Machine-learning estimates, not calculations

Crystal; System; Theory; Result
monoclinic ZrO2; Cl-on-O substitution and substitutional Mo on the Zr site side by side; ML-estimated HSE06; defect-pair binding energy for Cl_O(+3) + Mo_Zr(+2) → Cl_O–Mo_Zr(+5) -1.01 eV
monoclinic HfO2; interstitial nitrogen beside an iron atom at an interstitial site; ML-HSE06; complex binding energy for total charge +3 0.33 eV